Approximate values: calculated results with some random noise added.

Approximate HSE06 E_bind (neutral pair from neutral constituents, energy released on pairing) for the Ge_Ga–Ge_Ga complex in beta-Ga2O3 (C2/m): about -0.32 eV.
In this work, the E_bind (neutral pair from neutral constituents, energy released on pairing) for the P_Si–F_C complex in 4H-SiC at the approximate HSE06 level is about 2.2 eV.
If approximate HSE06 is used for In on Ga's site next to interstitial H in zinc-blende GaAs (F-43m), the resulting E_bind (neutral pair from neutral constituents, energy released on pairing) is 0.60 eV.
At the approximate HSE06 level, the E_bind (neutral pair from neutral constituents, energy released on pairing) for the N_O–Mg_Zn complex in ZnO is about 0.66 eV.
Within approximate HSE06, the E_bind (neutral pair from neutral constituents, energy released on pairing) for Si on Y's site next to Zr on Y's site in cubic Y2O3 (Ia-3) comes to about 2.0 eV.
The E_bind (neutral pair from neutral constituents, energy released on pairing) for C on As's site next to In on Ga's site in zinc-blende GaAs (F-43m), according to approximate HSE06, is about 0.01 eV.
The approximate HSE06 E_bind (neutral pair from neutral constituents, energy released on pairing) for the Zn_Ga–Be_Ga complex in monoclinic Ga2O3 is 0.96 eV.
Q: What is the approximate HSE06 E_bind (neutral pair from neutral constituents, energy released on pairing) for Ca on Al's site next to Y on Al's site in wurtzite AlN (P63mc)? A: about -0.02 eV.
With the approximate HSE06 functional, the E_bind (neutral pair from neutral constituents, energy released on pairing) for the As_Ge–As_Ge complex in argutite (GeO2) works out to about 1.09 eV.
For the Te_As–Si_Ga complex in CuAu-type GaInAs2 (ordered arrangement of the alloy atoms), the E_bind (neutral pair from neutral constituents, energy released on pairing) expected from approximate HSE06 is about -0.10 eV.
The approximate HSE06 prediction for the E_bind (neutral pair from neutral constituents, energy released on pairing) of the V_O–N_O complex in ferroelectric orthorhombic HfO2 (remark: a level of N_O–v_O may be missing) is about 2.00 eV.
The table lists the approximate HSE06 E_bind (neutral pair from neutral constituents, energy released on pairing) for the Zn_In–S_P complex in InP as 1.47 eV.
Within approximate HSE06, the E_bind (neutral pair from neutral constituents, energy released on pairing) for Sn on C's site next to a vacancy of C in C (Fd-3m) comes to about 9.41 eV.
With exchange and correlation described by approximate HSE06, the E_bind (neutral pair from neutral constituents, energy released on pairing) for the H_i–V_O complex in cubic Sc2O3 (Ia-3) (remark: the atom fills the vacancy) is about 3.22 eV.
The E_bind (neutral pair from neutral constituents, energy released on pairing) for Mg on Zn's site next to Sn on Zn's site in wurtzite ZnO (P63mc), according to approximate HSE06, is about 0.04 eV.
Approximate HSE06 E_bind (neutral pair from neutral constituents, energy released on pairing) for the V_O–La_Zr complex in ZrHfO4 (Pc, ordered arrangement of the alloy atoms): 4.06 eV.
The E_bind (neutral pair from neutral constituents, energy released on pairing) for the Mg_Si–Al_Si complex in low quartz (SiO2) (remark: the host may rearrange around Al_Si–Mg_Si(0); the host may rearrange around Mg_Si(0)), according to approximate HSE06, is 2.20 eV.
Next is Au on Si's site next to C on Si's site in diamond cubic Si (Fd-3m), where approximate HSE06 puts the E_bind (neutral pair from neutral constituents, energy released on pairing) at about 0.37 eV.
